amorphous Si47La28Al25 oxide by ML-r2SCAN+rVV10 (remark: a learned potential made the glass) -> Young's modulus E 80 GPa